Estimated by a model fitted to DFT

We ran ML-r²SCAN on diffusion of the Sn_{Si}-V_{Si} complex in 4H-silicon carbide (charge state -1) and found that its migration barrier is 3.75 eV.
When a pair made of a chromium interstitial and a hydrogen interstitial (Cr_{i}–H_{i}) in ferroelectric orthorhombic hafnia is calculated with ML-predicted HSE06 (remark: shallow levels aren't counted), the (-4/-5) CTL above the VBM is 6.07 eV.